tetragonal Au₄Cu₅Rh in #123 by ML-r2SCAN → second-order elastic constant C12 149 GPa